Properties predicted by machine learning for known or invented materials (not calculations)

ML-HSE06 run on C18H16O5S (No. 2) finished: predicted band gap = 3.75 eV
ML-HSE06 run on Ac12H14Hf2O (No. 2) finished: predicted band gap = 0.00 eV
ML-HSE06 run on F6Fr2PdRb (No. 139) finished: predicted band gap = 2.90 eV
ML-HSE06 run on AuO6Yb3 (No. 2) finished: predicted band gap = 3.72 eV
ML-GW (G₀W₀@r2SCAN) run on As3GaIn2 (No. 119) finished: predicted band gap = 0.55 eV
ML-HSE06 run on Ag4GeLu3O22ScW4 (No. 44) finished: predicted band gap = 3.46 eV
ML-HSE06 run on Ba3Po6Si2 (No. 167) finished: predicted band gap = 1.94 eV
ML-HSE06 run on F6InNb (No. 167) finished: predicted band gap = 4.08 eV
ML-HSE06 run on La2SrTe4 (No. 74) finished: predicted band gap = 1.61 eV
ML-HSE06 run on Al7InMg5O22V2 (No. 164) finished: predicted band gap = 3.57 eV
ML-HSE06 run on BaIn2Se4 (No. 111) finished: predicted band gap = 2.33 eV
ML-HSE06 run on Pd2RhS2 (No. 72) finished: predicted band gap = 0.00 eV
ML-HSE06 run on AlAsCdSe (No. 156) finished: predicted band gap = 1.94 eV
ML-HSE06 run on AgKMo4O18Rb2Sm2 (No. 60) (remark: 4f levels left out) finished: predicted band gap = 2.51 eV
ML-HSE06 run on AlF10GeLaMn (No. 143) finished: predicted band gap = 5.85 eV
ML-HSE06 run on AgBiMo2O8 (No. 119) finished: predicted band gap = 3.50 eV